Estimated by a model fitted to DFT

An aluminum-on-hafnium substitution paired with a boron-on-hafnium substitution in monoclinic HfO2 (space group P2_1/c) was studied in ML-estimated DFT-HSE06 (remark: shallow levels aren't counted), where its trap level E_t − E_v (3-/4-) equals 5.55 eV.